Properties predicted by machine learning for known or invented materials

ML-HSE06 + SOC run on Si0.96875Ge0.03125/Si0.46875Ge0.53125 on Ge(001) (remark: this method failed a lab check) finished: barrier height for holes going from the first layer to the second layer = -0.23 eV
ML-r2SCAN run on SrMg40Zn7N32 (space group C2/m) finished: electronic part of the relative permittivity at the r²SCAN level = 5.28
ML-r2SCAN run on La (space group Fm-3m), dilute Ge solute finished: solution enthalpy referenced to the pure solute element = -1.37 eV
ML-r2SCAN+rVV10 run on DyTe4PN3 (space group P63mc) finished: modulus of rigidity (G) = 13.4 GPa
ML-r2SCAN run on CuZnScSe3 (space group R3m) finished: electronic part of the relative permittivity at the r²SCAN level = 8.9
ML-r2SCAN with HSE06 band edges run on Mg5CdP6 (space group C2/m), silicon-on-phosphorus substitution (SiP), optimal growth conditions for forming the defect (remark: further charges may be stable) finished: E_form (E_F at midgap) = 1.82 eV
ML-r2SCAN+U run on Hf2Ta6Cd13NiO34 (space group P-4) (remark: without LO-TO splitting) finished: highest-frequency Γ mode without LO–TO splitting = 828 1/cm
ML-r2SCAN run on La2NiRhO6 (space group P21/c), (11-1) surface finished: surface energy γ = 1.38 J/m^2
ML-r2SCAN run on ordered Cd0.25Zn0.75S (space group I-42m), (001) facet finished: surface energy γ = 0.70 J/m^2
ML-r2SCAN+rVV10 run on CaGa2F8 (space group C2/m) finished: enthalpy of formation = -3.25 eV/atom
ML-r2SCAN+rVV10 with HSE06 band edges run on HgCd2SeS2 (space group Cmc21), indium-on-cadmium substitution (InCd), optimal growth conditions for forming the defect (remark: further charges may be stable) finished: E_form (E_F at midgap) = -0.38 eV
ML-r2SCAN+rVV10 run on K2AgCl7 (space group I4/mmm) finished: enthalpy of formation = -1.16 eV/atom
ML-PBEsol + SOC run on Sn3Zn (space group P-4m2) finished: room-temperature resistivity = 37.3 uOhm cm
ML-r2SCAN+rVV10 run on Hf6PdBi2 (space group P-62m), (20-21) surface finished: work function φ = 3.98 eV
ML-r2SCAN run on CuPd5 (space group P6/mmm), (10-12) facet finished: work function φ = 5.01 eV
ML-r2SCAN+rVV10 with HSE06 band edges run on ordered GaAs0.875Sb0.125 (space group F-43m), interstitial hydrogen (H_i), optimal growth conditions for forming the defect (remark: further charges may be stable) finished: E_form (E_F at midgap) = 2.05 eV
ML-r2SCAN run on Mn (space group Im-3m), dilute-limit Bi incorporation finished: solution enthalpy referenced to the pure solute element = 1.18 eV
ML-r2SCAN run on K2Se2O7 (space group P1) finished: bulk modulus = 20.5 GPa
ML-r2SCAN run on Zr8Cr3Ni (space group Fm-3m) finished: room-temperature resistivity = 174 uOhm cm
ML-r2SCAN run on YPt2Cu2 (space group I4/mmm) finished: modulus of rigidity (G) = 38.0 GPa
an ML model of a dielectric-dependent hybrid + SOC run on β-Al0.75In0.5Ga0.75O3/β-Ga2O3 on β-Al0.5In0.5GaO3(001) (remark: this method failed a lab check) finished: barrier height for electrons going from the first layer to the second layer = -0.18 eV
ML-r2SCANh run on Lu8Ge3B2O21 (space group C2/m) finished: ε(0) = 11.6
ML-r2SCAN with hybrid band edges run on 4H-SiC channel with an a-Mg0.9Hf0.1O1.1 dielectric (remark: a learned potential made the glass; this method failed a lab check) finished: barrier height for electrons going from the semiconductor to the insulator = -0.03 eV
ML-r2SCAN+rVV10 run on ordered Sr0.5Ca0.5O (space group R-3m), (10-14) facet finished: ionization energy = 3.97 eV
ML-r2SCAN with HSE06 band edges run on Cu3NbSe2S2 (space group Cmm2), tungsten-on-niobium substitution (WNb) (remark: further charges may be stable) finished: (+/0) charge transition level above the VBM = 1.58 eV
ML-r2SCAN with HSE06 band edges run on Na2MgBr4 (space group Cmmm), vacancy on the bromine sublattice (VBr) (remark: further charges may be stable) finished: (0/−) charge transition level above the VBM = 4.68 eV
ML-r2SCAN run on HgB2S4 (space group R3m), (11-20) facet finished: surface energy γ = 0.21 J/m^2
ML-DD-RSH-CAM with spin-orbit coupling run on BiAl3Te3 (space group Cm) finished: estimated band gap = 1.40 eV
ML-r2SCAN+rVV10 run on CuInS2(101) (I-42d) covered by YScO3(001) (Pnma) (remark: this method failed a lab check) finished: W_sep = 1.09 J/m^2
ML-HSE06 + SOC run on Al0.1875Ga0.8125N/ZnO on AlN(0001) (remark: this method failed a lab check) finished: barrier height for holes going from the first layer to the second layer = -0.27 eV
ML-r2SCAN+rVV10 with HSE06 band edges run on MoP(10-11) (P-6m2)/CoO(100) (Fm-3m) contact (remark: this method failed a lab check) finished: n-type SBH = 2.14 eV
ML-r2SCAN run on LiNiAlI6 (space group R3) finished: estimated band gap = 1.52 eV